| crystal | method | remark | adhesion energy Wad (capped at twice the metal's surface energy) [J m-2] |
|---|---|---|---|
| Os(0001)/WSi-ended W5Si3(110) | ML-r²SCAN+rVV10 | this method failed a lab check | 5.2 |